Dilute-limit Si incorporation in Yb (space group P63/mmc) was studied in ML-DFT (r2SCAN), where its solution enthalpy referenced to the pure solute element equals -0.73 eV.

Within ML-HSE06 + SOC, the SiGe (Ge content 71.875%)/Al0.1875Ga0.8125P0.5625Sb0.4375 heterojunction grown on Ge(110) (remark: this method failed a lab check) is found to have a conduction band offset (Al0.1875Ga0.8125P0.5625Sb0.4375 relative to Si0.28125Ge0.71875) of 0.14 eV.